ML estimates for materials that may not exist:

A neutral Ti monovacancy (VTi) in CaTiO3 (calcium titanium oxide) (space group #99) (μ_Ti at the Ti-rich limit) was studied in ML-r2SCAN meta-GGA, where its change of net moment equals 1.62 μB.